Estimated by a model fitted to DFT

Formula & Space group & System & Method & Result \\
\hline
3C-SiC & F-43m & F on C's site next to a vacancy of C & surrogate HSE06 & binding energy (attraction positive) for F_C(+1) + v_C(0) → F_C–v_C(+1) 1.56 eV \\
α-quartz GeO2 & P3121 & one H atom in an interstitial position in the first coordination shell of Zr at a site normally held by Ge & ML-HSE06 & binding energy with pair and constituents neutral 0.23 eV \\
α-quartz SiO2 & - & 1NN complex of an interstitial Cu atom with the Te-on-O substitution & ML-HSE06 & binding energy when E_F lies at the conduction band's bottom 0.92 eV \\
polar orthorhombic HfO2 & - & Sn_Hf-Fe_i complex & surrogate HSE06 & complex binding energy for total charge 0 0.25 eV \\